Estimates, from a fitted model

Columns: ML-estimated elastic stiffness c_11 [GPa]; ML-estimated shear modulus μ [GPa]; ML-estimated θ_D [kelvin]; ML-estimated mean atomic volume [Å³]
Na$_{3}$Sb$_{2}$ is 35.1, 10, 193, 30.1
Rb$_{2}$NaCs$_{6}$Bi$_{5}$Br$_{24}$ is 23.1, 6.7, 120, 38.0
FeNi₄Er is 204, 63, 349, 13.66
RbBaF$_{3}$ is 71, 17, 245, 22.0
ZrIn$_{3}$ is 146, 52, 293, 22.1
CaTl$_{3}$SbBr$_{8}$ is 28.3, 9, 124, 33.1
Nb$_{0.3}$Mn$_{2.7}$ is 175, 79, 428, 13.02
La$_{21}$Sb$_{7}$C$_{12}$Ru$_{8}$ is 122, 35, 235, 23.3
TbMgCu2 is 104, 27, 256, 18.47
SrCaSnC$_{2}$S$_{8}$ is 47.2, 14, 240, 22.5
NbZrYO is 211, 55, 313, 17.60
Na$_{0.98}$Ag$_{0.02}$CdF$_{3}$ is 115, 22, 323, 13.77
Rb$_{3}$NaCr$_{2}$O$_{8}$ is 56, 15, 271, 17.32
Pt$_{2.44}$Ir$_{0.6}$Ga$_{0.88}$Ta$_{0.08}$ is 337, 90, 263, 14.69
CrPdNi is 246, 80, 386, 12.86
GaLaMn5Zn is 122, 49, 339, 16.93